Estimates, from a fitted model

For each compound: ML-estimated enthalpy of formation ΔH_f [eV/atom]; ML-estimated volume per atom [Å³ per atom]
BiS0.1Se0.9I = -0.36, 31.8
AgScH2O3 = -1.85, 10.77
Pd0.3Pt0.7S1.92 = -0.34, 18.31
Tl9Si2Ni4P3O20 = -1.76, 15.49
W6Al3Li9N14 = -0.89, 9.69
KS2 = -0.80, 27.5
CaGd2O4 = -3.62, 14.41
Ag2Tb5PH2S11 = -1.48, 19.29
Rh3Gd = -0.51, 16.71
CrN0.8342O0.0258 = -0.66, 8.90
LaSn0.35Ni4.65 = -0.30, 14.81
SrAs3 = -0.63, 25.1
NaCIO = -1.06, 24.6
Fe0.8Mn0.2N0.91 = -0.27, 10.26
OsSeS = -0.46, 16.07
BEu6LaO12 = -3.41, 14.18
W2Ta = -0.05, 16.76
CaH2TeO5 = -1.76, 11.24
Na3GaH6 = -0.18, 12.68
Cu0.99Co0.01AsO5.5H4 = -1.13, 9.75
Fe6Co = -0.02, 11.79
Sm0.8Dy0.2CoO2.982 = -2.62, 10.72
TbCsF4 (P-6) = -3.96, 18.06
LuOF = -4.18, 12.65
CuSrO4 = -1.35, 13.47
Na5Si4As7 = -0.42, 23.8
Cd5RbCl11 = -1.46, 26.3
Mn2Ba2GeN4 = -0.72, 16.16
MoAl2 = -0.29, 14.99
Y2Al8Co = -0.46, 18.05
TeSeO5 = -0.94, 14.46
AlS = -1.22, 20.9